Output of a DFT surrogate for materials that may not exist

a-Si5Te40S55 (at.%) / ML-r2SCAN with HSE06's shift (remark: a learned potential made the glass; this method failed a lab check) / estimated Tauc gap 0.86 eV
SrLi4Sb2 (space group R-3m), O at the Sb position (OSb) / ML-r2SCAN with HSE06 band edges (remark: further charges may be stable) / charge-state transition level (0/+1) referenced to the VBM 0.82 eV
SrCaGe (space group Pnma), interstitial Sr (Sr_i) / ML-r2SCAN with HSE06 band edges (remark: further charges may be stable) / charge-state transition level (0/+1) referenced to the VBM 0.81 eV
Pt3Sn(111)/thorium dioxide (111) interface / ML-r2SCAN+rVV10 with HSE06 band edges / n-type SBH 3.14 eV